Estimates for ideal, clean interfaces

film of hexagonal BaAg5(10-10) on tetragonal CsN3(110) by estimated r²SCAN+rVV10 (remark: this method failed a lab check: work of separation) => interfacial work of separation 0.22 J/m²
film of rutile IrO2(110) on tetragonal K2PtCl4(001) by estimated r²SCAN+rVV10 (remark: this method failed a lab check: work of separation) => interfacial work of separation 0.4 J/m²
Fddd TiSi2(001) on Pbca PdSe2(001) by estimated r²SCAN+rVV10 (remark: this method failed a lab check: work of separation) => interfacial work of separation 1.56 J/m²
film of cubic HfN(100) on hexagonal WS2(0001) by estimated r²SCAN+rVV10 (remark: this method failed a lab check: work of separation) => interfacial work of separation 1.06 J/m²
film of cubic Sc3InN(111) on cubic ZrB12(111) by estimated r²SCAN+rVV10 => interfacial work of separation 5.88 J/m²
film of PuBr3-type DyCl3(001) on cubic SrTiO3(100) by estimated r²SCAN+rVV10 => interfacial work of separation 0.41 J/m²
film of bcc Li(100) on tetragonal PtS(101) by estimated r²SCAN+rVV10 (remark: this method failed a lab check: work of separation) => interfacial work of separation 2.74 J/m²
film of tetragonal Fe2B(101) on cubic Ge(110) by estimated r²SCAN+rVV10 (remark: this method failed a lab check: work of separation) => interfacial work of separation 2.53 J/m²
film of orthorhombic BaPd(010) on marcasite-type NiSb2(010) by estimated r²SCAN+rVV10 => interfacial work of separation 1.43 J/m²
film of orthorhombic Nb3B4(001) on orthorhombic Ru5Si3(010) by estimated r²SCAN+rVV10 => interfacial work of separation 4.91 J/m²
film of WC-type MoP(0001) on hexagonal LaCu2(10-11) by estimated r²SCAN+rVV10 => interfacial work of separation 3.28 J/m²
Pnma Ni2Si(100) on P-1 HfZrO4(001) [baddeleyite (001)] by estimated r²SCAN+rVV10 (remark: this method failed a lab check: work of separation) => interfacial work of separation 1.82 J/m²
film of tetragonal NbTe4(111) on cubic TiIr3(111) by estimated r²SCAN+rVV10 => interfacial work of separation 2.53 J/m²
film of monoclinic HfZrO4(001) [ferroelectric hafnia (100)] on cubic BeS(100) by estimated r²SCAN+rVV10 => interfacial work of separation 2.23 J/m²
film of hexagonal MgB2(0001) on AlB2-type YSi2(10-11) by estimated r²SCAN+rVV10 => interfacial work of separation 3.07 J/m²
film of hexagonal LiPd(0001) on α-V2C(110) by estimated r²SCAN+rVV10 => interfacial work of separation 3.97 J/m²
I41/amd Sn(110) on Amm2 BaTiO3(010) by estimated r²SCAN+rVV10 (remark: this method failed a lab check: work of separation) => interfacial work of separation 0.68 J/m²
film of hexagonal LaZn5(10-10) on rock-salt HoN(100) by estimated r²SCAN+rVV10 (remark: this method failed a lab check: work of separation) => interfacial work of separation 1.67 J/m²
Fe(110) on VSi2(0001) (C40 structure) by estimated r²SCAN+rVV10 (remark: this method has passed no lab check, and failed one on pairs that react) => interfacial work of separation 4.75 J/m²
Pd(001)/B-terminated aluminium diboride-structured ScB2(0001) interface by estimated r²SCAN+rVV10 (remark: this method has passed no lab check, and failed one on pairs that react) => interfacial work of separation 4.89 J/m²
film of hexagonal PdTe(0001) on cubic TiN(100) by estimated r²SCAN+rVV10 => interfacial work of separation 1.55 J/m²
film of hexagonal Nb2AlC(0001) on bcc Mo(100) by estimated r²SCAN+rVV10 => interfacial work of separation 4.94 J/m²
C2/m Ni3Sn4(100) on Im-3m Nb(110) by estimated r²SCAN+rVV10 => interfacial work of separation 3.29 J/m²
film of rhombohedral Y2C(0001) on rhombohedral NaBiO3(0001) by estimated r²SCAN+rVV10 (remark: this method failed a lab check: work of separation) => interfacial work of separation 6.61 J/m²